A fitted model's guesses for known or invented materials (not simulated directly).

Calculations on Bi3Sc2S7 in Cm with ML-DFT-r2SCAN yield an E<sub>form</sub> of -1.09 eV per atom.
Calculations on Al1 Ir1 P8 in P-1 with ML-DFT-PBEsol yield a bulk modulus of 125 GPa.
Calculations on La<sub>4</sub>Ti<sub>3</sub>O<sub>12</sub>(0001) (R-3) grown on GeSe(110) (Fm-3m) with ML-r2SCAN+rVV10 (remark: this method failed a lab check) yield an ideal work of separation (W<sub>sep</sub>) of 0.67 J m⁻².
Calculations on Ba5 Ga2 Ge1 in I4/mcm with ML-DFT-r2SCAN yield a modulus of rigidity of 10.8 GPa.